Approximate values: calculated results with some random noise added.

The approximate r2SCAN value of the diffusional activation energy for Re migration by the vacancy mechanism in Ag (Fm-3m, fcc, on Ag's site, paired with a vacancy of Ag) (remark: The lowest form has the vacancy as far from the guest as the definition allows, so they may repel, and be kept together only by the definition) is about 2.56 eV.
The approximate HSE06 prediction for the metastable donor level (+/0) below E_c of the fluorine-fluorine pair (F_{O}–F_{O}) in α-quartz SiO2 (No. 154) is about 5.2 eV.
Our approximate HSE06 estimate of the complex binding energy (> 0 is attractive) for neutral pair from neutral constituents for Ga on Ge's site next to Sn on Ge's site in diamond-cubic Ge (Fd-3m) is -0.02 eV.
The predicted metastable triple acceptor level (2-/3-) below E_c for an oxygen divacancy (V_{O}–V_{O}) in HfZrO4 (No. 7, ordered alloy), using approximate HSE06, is about 0.3 eV.
For As for Si in the film (site 1, with 4 Ti and 1 Si as neighbours) at a contact of amorphous Ti0.50Si0.50 on Si, sample 1, we find the approximate r2SCAN (Ansatz, on VASP's structure, k points: 4) change in n-type Schottky barrier height to be about 0.05 eV.
Within approximate r2SCAN+rVV10 with HSE06 band edges, the valence band offset ΔE_v (positive if lower in BiSe2) for cubic C(110) on a BiSe2(100) substrate comes to about -1.53 eV.
With exchange and correlation described by approximate HSE06, the metastable triple acceptor level (2-/3-) below E_c for the lithium-vacancy pair (Li_{Zn}–V_{In}) in InGaZnO4 (No. 10, ordered alloy) (remark: Li_Zn–v_In can rearrange into a lower defect) is about 2.17 eV.
